Within ML-r2SCAN+D3, a-GeSbTeSe (atomic ratio Ge:Sb:Te:Se = 10:24:25:41) (remark: a learned potential made the glass) is found to have a ΔE_f of -0.10 eV per atom.

Within ML-r2SCAN, amorphous Si63Mg37 oxide (remark: a learned potential made the glass) is found to have a ΔE_f of -2.92 eV per atom.

a-GaGeSe (atomic ratio Ga:Ge:Se = 12:38:50) was studied in ML-r2SCAN+D3 (remark: a learned potential made the glass), where its ΔE_f equals -0.22 eV per atom.

a-AsS (atomic ratio As:S = 43:57) was studied in ML-r2SCAN+D3 (remark: a learned potential made the glass), where its ΔE_f equals -0.05 eV per atom.

Within ML-r2SCAN, a-Sr–Al–Si–Y–O (12.9 at.% Sr, 11.3 at.% Al, 10.9 at.% Si, 5.3 at.% Y and 59.6 at.% O) (remark: a learned potential made the glass) is found to have a ΔE_f of -3.26 eV per atom.

amorphous Mg46Si41Y13 oxynitride with 36% N was studied in ML-r2SCAN (remark: a learned potential made the glass), where its ΔE_f equals -2.34 eV per atom.

amorphous Ge16Si25Se59 was studied in ML-r2SCAN+D3 (remark: a learned potential made the glass), where its ΔE_f equals -0.28 eV per atom.

a-GeSiS (atomic ratio Ge:Si:S = 35:6:59) was studied in ML-r2SCAN+D3 (remark: a learned potential made the glass), where its ΔE_f equals -0.31 eV per atom.